| compound | method | remark | result |
|---|---|---|---|
| orthorhombic YF3(101) on tetragonal BiOCl(001) | ML-r²SCAN+rVV10 with HSE06 band edges | - | VBO (YF3 relative to BiOCl) -2.59 eV |
| rhombohedral RbTbSe2(10-14) on orthorhombic Sr3P4(100), lattice match 3 | ML-r²SCAN+rVV10 with HSE06 band edges | 4f levels left out | VBO (RbTbSe2 relative to Sr3P4) -0.77 eV |
| P4/nmm BaHBr(001) on F-43m SiGe(110), fit 2 | ML-r²SCAN+rVV10 with HSE06 band edges | - | VBO (BaHBr relative to SiGe) -1.54 eV |
| Fm-3m SrF2(111) on F-43m SiGe(110), fit 2 | ML-r²SCAN+rVV10 with HSE06 band edges | - | VBO (SrF2 relative to SiGe) -6.12 eV |
| tetragonal AgGaS2(103) on tetragonal BaSe3(100) | ML-r²SCAN+rVV10 with HSE06 band edges | - | VBO (AgGaS2 relative to BaSe3) -0.14 eV |
| F-43m BeS(110) on Fm-3m Na2Te(111) | ML-r²SCAN+rVV10 with HSE06 band edges | - | VBO (BeS relative to Na2Te) -2.24 eV |
| F-43m InAs(110) on R-3m KPrO2(10-14) | ML-r²SCAN+rVV10 with HSE06 band edges | 4f levels left out | VBO (InAs relative to KPrO2) 1.54 eV |
| SiO2(001) (P41212) on orthorhombic AgCu2PS4(010) | ML-r²SCAN+rVV10 with HSE06 band edges | - | VBO (SiO2 relative to AgCu2PS4) -3.27 eV |
| Fm-3m Cs2PbCl6(110) on P4/nmm BiOI(001), fit 2 | ML-r²SCAN+rVV10 with HSE06 band edges | - | VBO (Cs2PbCl6 relative to BiOI) -1.30 eV |
| R-3m Bi2Se3(0001) on I-42d CuAlS2(101) | ML-r²SCAN+rVV10 with HSE06 band edges | - | VBO (Bi2Se3 relative to CuAlS2) -0.05 eV |
| fluorite ThO2(111) on In3BiO3(001) (C2/m) | ML-r²SCAN+rVV10 with HSE06 band edges | - | VBO (ThO2 relative to In3BiO3) -3.38 eV |
| monoclinic HfZrO4(001) [ferroelectric hafnia (100)] on orthorhombic CuSbS2(001) | ML-r²SCAN+rVV10 with HSE06 band edges | - | VBO (HfZrO4 relative to CuSbS2) -2.79 eV |
| palmierite-type Ba3V2O8(01-12) on tetragonal SnO2(110), lattice match 4 | ML-r²SCAN+rVV10 with HSE06 band edges | - | VBO (Ba3V2O8 relative to SnO2) 0.38 eV |
| P4/nmm PbClF(001) on I41/amd ZrSiO4(110) | ML-r²SCAN+rVV10 with HSE06 band edges | - | VBO (PbClF relative to ZrSiO4) 1.07 eV |
| cubic BeSe(110) on cubic BaSnO3(100) | ML-r²SCAN+rVV10 with HSE06 band edges | - | VBO (BeSe relative to BaSnO3) 1.71 eV |
| orthorhombic Ag2SO4(001) on orthorhombic RuSb2(110) | ML-r²SCAN+rVV10 with HSE06 band edges | - | VBO (Ag2SO4 relative to RuSb2) -1.42 eV |